Machine-learning estimates for possibly hypothetical materials (not simulated directly).

| Compound | Method | Unrelaxed work of separation [J/m²] |
|---|---|---|
| monolayer arsenene on Tl(10-10) | ML-r²SCAN+rVV10 | 0.42 |